Neural-network predictions for real and hypothetical materials (not first-principles results).

We ran ML-r²SCAN on a largely disordered GaNb gate on amorphous ZrO$_2$, interfacial oxygen 4.5 nm⁻² (remark: a learned potential made the glass; this method failed a lab check) and found that its metal gate effective work function is 4.19 eV.